{"formula": "ZnNbO3F", "sg": "P21/m", "xc": "ML-r2SCAN+U", "estimated derivative of the smallest direct gap with respect to ln V [eV]": 1.25}
{"formula": "tetragonal Bi₂Ni₂InZnSc", "sg": "P4₂/mnm", "xc": "ML-DFT (r2SCAN)", "imaginary part of the interband dielectric function at 0.75 eV": 37.4}
{"formula": "tetragonal Zn₃Mg₁₅Ce₄La₆Si₂₀Ge₂", "sg": "P-4m2", "xc": "ML-DFT (r2SCAN)", "real part of the dielectric function at 633 nm": 6.6}
{"formula": "orthorhombic Ag₃Ir₂Cu", "sg": "Cmmm", "xc": "ML-DFT (r2SCAN)", "mean interband ε″ (800–2500 nm)": 50.6}
{"formula": "La2Mg4ZnCoSi2", "sg": "P-4m2", "xc": "ML-DFT (r2SCAN)", "imaginary part of the interband dielectric function at 1.5 eV": 22.2}
{"formula": "rhombohedral GaMg₂SbO₆", "sg": "R3", "xc": "ML-DFT (r2SCAN)", "largest longitudinal piezoelectric stress constant [C/m2]": 0.59}
{"formula": "trigonal AlBaNaF₆", "sg": "P312", "xc": "ML-r2SCAN+U", "electron effective mass for density of states calculations [m_0]": 0.54}
{"formula": "rhombohedral Ag₈SeCl₆", "sg": "R-3", "xc": "ML-hybrid DFT (HSE06)", "estimated direct gap Eg^dir [eV]": 1.71}
{"formula": "hexagonal AgCoBa₂C", "sg": "P-6m2", "xc": "ML-DFT (r2SCAN)", "reflection dip wavelength λ_dip [nm]": 552}
{"formula": "Ca2RuIrO6", "sg": "C2/m", "xc": "ML-DFT (r2SCAN)", "hole DOS effective mass [m_0]": 4.3}
{"formula": "monoclinic Fe₈Si₃Ge₃O₂₄", "sg": "C2", "xc": "ML-DFT (r2SCAN)", "longitudinal piezoelectric g constant maximised over direction [mV m/N]": 23}
{"formula": "rhombohedral Zn₂Cd₂KAs₃", "sg": "R-3m", "xc": "ML-DFT (r2SCAN)", "me* in the ab plane [m_0]": 0.047}